Machine-learning estimates, not calculations

At the ML-predicted r2SCAN+rVV10 level, a film of tetragonal V₃B₂ (100) on orthorhombic GaO₂H (100) (remark: this method failed a lab check: work of separation) shows a work of separation of 1.4 J/m².